Surrogate-model predictions

With ML-estimated r2SCAN+rVV10, we obtain for V(110) deposited on Y$_{2}$Si$_{2}$O$_{7}$(111) (remark: this method failed a lab check: a work of adhesion's change between two substrates) a work of separation of 1.81 J/m^2. Calculations on the CuTe(001)/KAlF$_{4}$(001) interface with ML-estimated r2SCAN+rVV10 (remark: this method failed a lab check: work of separation) yield a work of separation of 0.08 J/m^2. With ML-estimated r2SCAN+rVV10, we obtain for the SrWO$_{4}$(001)/t-HfO$_{2}$(100) interface a work of separation of 1 J/m^2. Calculations on the WC(10$\bar{1}$0)/ThNi$_{2}$(0001) interface with ML-estimated r2SCAN+rVV10 yield a work of separation of 4.73 J/m^2. Calculations on the Yb(110)/MoSi$_{2}$(001) interface with ML-estimated r2SCAN+rVV10 yield a work of separation of 2.42 J/m^2. Calculations on the NbB(010)/Fe$_{3}$Al$_{2}$Si$_{4}$(021) interface with ML-estimated r2SCAN+rVV10 yield a work of separation of 4.23 J/m^2. With ML-estimated r2SCAN+rVV10, we obtain for I41md NbAs(001) on Pm-3m LuMg(111) a work of separation of 3.39 J/m^2. Calculations on P63/mmc MnAs(10-10) on Pnma Sn2S3(001) with ML-estimated r2SCAN+rVV10 (remark: this method failed a lab check: work of separation) yield a work of separation of 0.65 J/m^2. With ML-estimated r2SCAN+rVV10, we obtain for the V(110)/BaSe$_{3}$(100) interface (remark: this method failed a lab check: work of separation) a work of separation of 3.59 J/m^2. Calculations on the V$_{2}$O$_{5}$(001)/TeO$_{2}$(101) interface with ML-estimated r2SCAN+rVV10 yield a work of separation of 0.18 J/m^2. Calculations on the CaAg(010)/Ta$_{3}$B$_{2}$(110) interface with ML-estimated r2SCAN+rVV10 yield a work of separation of 2.21 J/m^2. With ML-estimated r2SCAN+rVV10, we obtain for the LaNi$_{2}$(110)/CaCl$_{2}$(110) interface (remark: this method failed a lab check: work of separation) a work of separation of 0.64 J/m^2. Calculations on the NiSb(10$\bar{1}$0)/WC(10$\bar{1}$0) interface with ML-estimated r2SCAN+rVV10 yield a work of separation of 1.42 J/m^2. With ML-estimated r2SCAN+rVV10, we obtain for Mg(0001) deposited on La$_{2}$SiO$_{5}$($\bar{1}$01) (remark: this method failed a lab check: a work of adhesion's change between two substrates) a work of separation of 0.78 J/m^2. Calculations on the HfSi$_{2}$(010)/MgGeO$_{3}$(110) interface with ML-estimated r2SCAN+rVV10 (remark: this method failed a lab check: work of separation) yield a work of separation of 1.37 J/m^2. With ML-estimated r2SCAN+rVV10, we obtain for the Zr(0001)/MgAl$_{2}$O$_{4}$(110) interface (remark: this method failed a lab check: work of separation) a work of separation of 2.13 J/m^2.